Estimates, from a fitted model

compound | ML-estimated formation enthalpy [eV/atom]
Rb2GeCl6 -1.66
Ca3Ga3N5 -0.89
beryllium selenate -1.54
BaF8Cl2O4 -1.45
La6GdGaFe22Ni4 -0.11
FeBrO -1.25
hexagonal NdOs2 [P6_3/mmc, No. 194] -0.14
Ti2Ge -0.65
Sc2P3N7 -1.19
CuH4Br2O2 -0.86
SnOs 0.06
tetragonal Rh5Si3 [I4/mcm, No. 140] -0.79
LaCo2 -0.10
tetragonal RuGeO4 [I4_1/amd, No. 141] -1.50
Na2Te2O7 -1.44
Pr2Sn2S7 -1.40
Yb(HO)3 -2.07
Mo2I8O -0.45
TmGaO3 -3.15
Mn2NiO5 -1.75
ZnCrI5 -0.61
LiAgTe -0.62
RbMgInMoO6 -2.25
Hf2Co3 -0.41
Ge2As2O -0.52
Co2SnW -0.03
Cs0.96K0.04NH2 -0.32
V1.1Se0.3Te1.7 -0.48
B4.222C0.85N0.15 -0.17
Tm0.96Ga0.05Te0.95 [Fm-3m] -1.52
K2Er3Co3N2O15 -2.07
Ti3Al0.22Ga0.78 -0.31